{"formula": "ScMoCoBe3", "sg": "P63mc", "case": "(10-10) surface", "xc": "ML-r2SCAN meta-GGA", "surface energy per unit area [J/m2]": 2.1}
{"formula": "CoWTe4(20-23) surface", "sg": "P6_3/mmc, hexagonal", "xc": "ML-r²SCAN+rVV10", "surface energy per unit area [J/m2]": 0.4}
{"formula": "CuNb2BTl2(0001) surface", "sg": "P3m1, trigonal", "xc": "ML-r2SCAN meta-GGA", "surface energy per unit area [J/m2]": 0.3}
{"formula": "Nb2IrW3(10-11) surface", "sg": "P6_3/mmc, hexagonal", "xc": "ML-r2SCAN meta-GGA", "surface energy per unit area [J/m2]": 3.2}
{"formula": "CePt4Zn(10-13) surface", "sg": "P6/mmm, hexagonal", "xc": "ML-r2SCAN meta-GGA", "surface energy per unit area [J/m2]": 1.6}
{"formula": "Pt2Zn13(10-17) surface", "sg": "R3m, rhombohedral", "xc": "ML-r2SCAN meta-GGA", "surface energy per unit area [J/m2]": 1.1}
{"formula": "Pd4Sn(110) surface", "sg": "I4/m, tetragonal", "xc": "ML-r2SCAN meta-GGA", "surface energy per unit area [J/m2]": 1.5}
{"formula": "Sc2HfN(10-12) surface", "sg": "P6_3/mmc, hexagonal", "xc": "ML-r2SCAN meta-GGA", "surface energy per unit area [J/m2]": 1.6}
{"formula": "TiMoCu2(311) surface", "sg": "Fm-3m, cubic", "xc": "ML-DFT (PBEsol)", "surface energy per unit area [J/m2]": 2.1}
{"formula": "RaPdBi2(150) surface", "sg": "Cmcm, orthorhombic", "xc": "ML-r²SCAN+rVV10", "surface energy per unit area [J/m2]": 0.6}
{"formula": "CsZr2N3(0001) surface", "sg": "P-3m1, trigonal", "xc": "ML-r2SCAN meta-GGA", "surface energy per unit area [J/m2]": 0.5}
{"formula": "rock-salt radium oxide(100) surface", "xc": "ML-DFT (PBEsol)", "surface energy per unit area [J/m2]": 0.3}